According to ML-hybrid DFT (HSE06), Fe incorporated on the W sublattice in triclinic La$_2$W$_2$O$_9$ (remark: further charges may be stable) has a transition level above valence band (+1/0) of 0.72 eV. According to ML-DFT (r2SCAN), a neutral Ge vacancy defect in tetragonal Ca$_8$Al$_4$Ge$_{16}$Ir$_3$Rh$_9$ (I4/m) (Ge-rich limit) has a defect formation energy of 1.26 eV. At the ML-DFT (r2SCAN) level, Ni$_{0.68}$Zr$_{0.2}$W$_{0.12}$ amorphous alloy (remark: a learned potential made the glass) shows a density of 10.00 g/cm³. According to ML-DFT (r2SCAN), orthorhombic Cr$_3$Rh$_7$ (Cmmm) has a bulk modulus of 224 GPa.